## NiPtSn2 (space group P-3m1, No. 164)
ML-r2SCAN meta-GGA results
T_lum (film thickness 10 nm): 28.3 %